# ML estimates for materials that may not exist

Al1 Ba2 In1 O5 (Imma), F substituting for O (F(O))
functional: ML-DD-RSH-CAM
remark: further charges may be stable
(1−/0) acceptor level above the valence band: 4.52 eV

Ga–Ge–As–Se glass (11 at.% Ga, 24 at.% Ge, 15 at.% As and 50 at.% Se)
functional: an ML model of a learned potential
mass density: 4.57 g/cm³

rock-salt KI(100)/orthorhombic Ag₂O₃(010) interface
functional: ML-r2SCAN+rVV10 with HSE06 band edges
ΔE_v (KI relative to Ag₂O₃): 0.09 eV

Cu3 Ga2 In6 Se14 Ta1 (Ama2), Ta vacancy (V(Ta))
functional: ML-HSE
remark: further charges may be stable
(1−/0) acceptor level above the valence band: 0.57 eV

Fm-3m Al(111) on C2/m BiSe2(100)
functional: ML-r2SCAN+rVV10 with HSE06 band edges
remark: this method failed a lab check
electron injection barrier: 0.40 eV

Pt₃Sb gate electrode on a-Al₂O₃, with 2 O/nm² at the interface
functional: ML-r²SCAN
remark: a learned potential made the glass
work of adhesion W_ad for rigid separation: 1.30 J/m2

C₂₄H₃₀Br₂N₂O₆ (P1̄)
functional: ML-r2SCAN+rVV10
m_h: 9.8 m₀

Ba2 Ge1 K4 P4 (Cc), (010) face
functional: ML-r2SCAN+rVV10
E_vac − E_VBM: 2.06 eV